{"compound": "AuPt2Te4", "space_group": "#12", "method": "ML-r2SCAN+rVV10", "ρλ along the most favorable axis [×10⁻¹⁶ Ω m²]": 15.7}